{"compound": "trigonal URhLaO6", "space_group": "P-31c", "method": "ML-r2SCAN+SOC", "conduction spin splitting [meV]": 0}
{"compound": "La6CoS5", "space_group": "C2/m", "method": "ML-r2SCAN+rVV10", "mean sound speed [km/s]": 2.9}
{"compound": "orthorhombic Ca2SrTeO6", "space_group": "Pnnm", "method": "ML-r2SCAN+U", "elastic constant (C13) [GPa]": 66}
{"compound": "Rb2Fe2SnC5O16", "space_group": "P1", "system": "neutral O vacancy", "method": "ML-r2SCAN+U", "change of the net moment by a vacancy [μB]": 0.00}
{"compound": "hexagonal GaMnNd3S7", "space_group": "P6_3", "system": "T/K = 300", "method": "ML-r2SCAN meta-GGA", "lattice thermal conductivity [W/(m K)]": 1.8}
{"compound": "Nb2RuPtBi2", "space_group": "I-42d", "method": "ML-r2SCAN meta-GGA", "hole mass (along c) [m_e]": 1.2}
{"compound": "rhombohedral BaZrF6 (barium hexafluorozirconate)", "space_group": "R-3", "method": "ML-r2SCAN shifted to the HSE06 gap", "refractive index at 589 nm (along c)": 1.6}
{"compound": "triclinic Ga10PbN2H8Cl2", "space_group": "P-1", "method": "ML-r2SCAN+rVV10", "distance to the next conduction band [eV]": 0.3}
{"compound": "Fr2PO3F", "space_group": "Pnma", "method": "ML-r2SCAN meta-GGA", "highest phonon frequency [cm-1]": 1186}
{"compound": "orthorhombic Rh7IrAgMg6Y6", "space_group": "Pmmm", "method": "ML-r2SCAN meta-GGA", "unscreened plasma energy of free electrons [eV]": 3.5}
{"compound": "tetragonal Y4B2O", "space_group": "I4/mmm", "method": "ML-r2SCAN meta-GGA", "reflectance (dip in reflectance) [%]": 33}
{"compound": "CdIn2Te2Se2", "space_group": "C2", "method": "ML-r2SCAN+rVV10 and r2SCAN", "largest longitudinal g [mV m/N]": 59}
{"compound": "tetragonal Ga4ZnNi", "space_group": "P4/mmm", "method": "ML-r2SCAN meta-GGA", "density [g/cm³]": 6.9}
{"compound": "trigonal Zn8IrNi2", "space_group": "P-31m", "method": "ML-r2SCAN meta-GGA", "absorption of a small sphere in water (400 to 700 nm) [μm²/μm³]": 19}
{"compound": "Mg3RhAg2Mo3", "space_group": "P-62m", "method": "ML-r2SCAN meta-GGA", "reflectance (550 nm) [%]": 59}
{"compound": "triclinic NiBaTe3O8", "space_group": "P-1", "system": "T/K = 300", "method": "ML-r2SCAN meta-GGA", "heat capacity weighted anharmonic linewidth percent of frequency": 3.5}
{"compound": "orthorhombic Hf2BaB2O8", "space_group": "Pnma", "method": "ML-r2SCAN meta-GGA", "electron mass (along c) [m_e]": 4}
{"compound": "orthorhombic BeRb2S2", "space_group": "Ibam", "method": "ML-r2SCAN+rVV10", "gap slope with pressure [meV/GPa]": 152}
{"compound": "triclinic SnScKGeSe4", "space_group": "P1", "method": "ML-r2SCAN+rVV10", "transverse sound speed [km/s]": 2.0}
{"compound": "orthorhombic Pd4In20YDy3", "space_group": "Immm", "method": "ML-r2SCAN meta-GGA", "least unscreened plasma energy over polarisations [eV]": 3.0}
{"compound": "hexagonal CoMo6Si2", "space_group": "P-62m", "method": "ML-r2SCAN meta-GGA", "reflectance (550 nm) [%]": 59}
{"compound": "orthorhombic PtZnMgO4", "space_group": "Imma", "method": "ML-r2SCANh", "predicted band gap with spin-orbit coupling [eV]": 2.5}
{"compound": "rhombohedral Zn2Pd2Mn", "space_group": "R3", "method": "ML-r2SCAN meta-GGA", "least unscreened plasma energy over polarisations [eV]": 4.3}
{"compound": "monoclinic Li2Sr3O", "space_group": "Cm", "method": "ML-r2SCAN+rVV10", "permittivity at 633 nm (ε1)": -4}